Neural-network predictions for real and hypothetical materials:

According to ML-r2SCAN, melt-quenched amorphous La0.8Si0.2O1.6 (remark: a learned potential made the glass) has a per-atom formation energy of -3.47 eV/atom.
According to ML-r2SCAN, amorphous Al51As40Y9 oxynitride with 27% N (remark: a learned potential made the glass) has a per-atom formation energy of -2.25 eV/atom.
At the ML-r2SCAN level, amorphous S64La31Sc5 oxynitride with 23% N (remark: a learned potential made the glass) shows a per-atom formation energy of -2.34 eV/atom.
According to ML-r2SCAN, melt-quenched amorphous SrGeTaOxNy (Sr:Ge:Ta = 44:39:17, O:N = 86:14) (remark: a learned potential made the glass) has a per-atom formation energy of -2.51 eV/atom.
According to ML-r2SCAN, melt-quenched amorphous SiTaMgTiOxNy (Si:Ta:Mg:Ti = 36:31:28:5, O:N = 71:29) (remark: a learned potential made the glass) has a per-atom formation energy of -2.35 eV/atom.
According to ML-r²SCAN+D3, melt-quenched amorphous Ge0.13Si0.09As0.13Se0.35S0.3 (remark: a learned potential made the glass) has a per-atom formation energy of -0.24 eV/atom.
At the ML-r2SCAN level, melt-quenched amorphous Si–Mg–Sc–O (17.4 at.% Si, 14.6 at.% Mg, 7.5 at.% Sc and 60.6 at.% O) (remark: a learned potential made the glass) shows a per-atom formation energy of -3.08 eV/atom.
According to ML-r²SCAN+D3, melt-quenched amorphous As0.42Sb0.09Se0.49 (remark: a learned potential made the glass) has a per-atom formation energy of -0.02 eV/atom.